Surrogate-model predictions (not simulated directly).

crystal; space group; theory; εs
NaPaO3; R-3c; ML-HSE06; 22.0